formula	space group	functional	ion-clamped dielectric constant
Ba12Mg3Al2Si6N20	Fddd	ML-HSE06 hybrid DFT	5.01